{"compound": "amorphous Ge23Si6As20Te45Se6", "method": "ML-r2SCAN+D3", "remark": "a learned potential made the glass", "predicted Eg (without band tails) [eV]": 1.08}
{"compound": "amorphous P60B16Ca16Ba8 oxynitride with 62% N", "method": "ML-r2SCAN with HSE06's shift", "remark": "a learned potential made the glass; this method failed a lab check", "predicted Eg (Tauc) [eV]": 4.89}
{"compound": "TiPtSn(100) on zinc rhodium oxide (100)", "method": "ML-r2SCAN+rVV10", "remark": "this method failed a lab check", "work of separation per unit area [J m-2]": 4.00}
{"compound": "ZnNiO2", "space_group": "P3", "method": "ML-r2SCAN, quasi-harmonic to first order", "r2SCAN-calculated average linear thermal expansivity at T = 300 K [×10⁻⁶ K⁻¹]": 6.3}